Approximate values from a learned model for real and hypothetical materials (not calculations):

crystal  space group  theory  result
trigonal Ho<sub>6</sub>Zr<sub>2</sub>Si<sub>5</sub>Ni<sub>5</sub>TeI<sub>3</sub>  No. 156  ML-r²SCAN  average volume per atom 22.2 Å^3/atom
orthorhombic Mg<sub>4</sub>CuAg<sub>7</sub>Pt<sub>7</sub>Au  No. 38  ML-r²SCAN  atomization energy per atom 4.02 eV/atom
orthorhombic Y<sub>2</sub>BiRhSi<sub>4</sub>  No. 38  ML-r²SCAN  atomization energy per atom 4.98 eV/atom
trigonal Ba<sub>3</sub>Sr<sub>3</sub>Ru<sub>5</sub>S<sub>15</sub>O  No. 143  ML-r²SCAN  effective hole mass along the crystallographic c axis 5.5 m_0